A fitted model's guesses for real and hypothetical materials (not calculations)

YNi3 on Ge(001) was studied in ML-r²SCAN, where its interface energy equals -0.3 J/m².